ML-hybrid DFT (HSE06) gives tungsten incorporated on the hydrogen sublattice in triclinic Ta₂GeH₂₀S₂O₂₃ (#2) (remark: further charges may be stable) a trap level E_t − E_v (1-/0) of 4.57 eV.
ML-DFT (r2SCAN) predicts that the (332) surface of BaLa2MnO5 (I4/mcm) has an IP of 3.05 eV.